Machine-learning estimates, not calculations

ML-estimated HSE06 run on rutile GeO2, Na on Ge's site next to interstitial H finished: pair binding energy for a Fermi level at the valence band's top = 0.54 eV
ML-HSE06 run on bixbyite In2O3 (Ia-3), nearest-neighbour pair of the W-on-In substitution and a single Ti atom replacing In finished: equilibrium binding energy at the host's own trapped hole's level = -0.75 eV
estimated HSE06 run on Si-I, vacancy of Si next to interstitial Mn (remark: shallow levels aren't counted) finished: E(+1/0) − E_VBM = 0.36 eV
estimated HSE06 run on polar orthorhombic HfO2, single Li interstitial as a nearest neighbour of Mg on the Hf sublattice finished: binding energy (positive if they attract) (Mg_Hf(-2) + Li_i(+1) → Mg_Hf–Li_i(-1)) = 1.04 eV